# Estimates from a network trained on simulations for real and hypothetical materials

Ca3As4 (Fdd2), at 300 K by ML-r2SCAN+rVV10 → median free path (heat carriers) 33.7 nm
Cl₆I₂Li₃Ru (C2/m) by ML-r2SCAN+rVV10 → cohesive energy with spin-orbit coupling 3.00 eV/atom
K2MgO2 (Ibam) by ML-HSE06 hybrid DFT → predicted band gap with spin-orbit coupling 4.28 eV
C₁₄H₁₀FNO₂ (P2₁) by ML-r2SCAN+rVV10 shifted to the HSE06 gap → Abbe number 15.1